TaN(100) [Fm-3m] covered by HfTe2(0001) [P-3m1]; ML-r2SCAN+rVV10; shortest distance across 2.96 Å